Approximate values from a learned model for materials that may not exist

- Ta₂Bi₃AsO₁₁ (space group #17), T/K = 300: ML-r²SCAN κ_L (isotopically pure) 1.1 W m⁻¹ K⁻¹
- melt-quenched amorphous Al–Mg–Si–O (18.3 at.% Al, 18.3 at.% Mg, 5.9 at.% Si and 57.5 at.% O): an ML model of a learned potential density (d) 2.8 g/cm³